crystal & symmetry & method & mass density [g/cm3] \\
\hline
W$_{4}$Co$_{5}$Bi$_{5}$ & I$\bar{4}$, no. 82 & ML-r²SCAN & 13 \\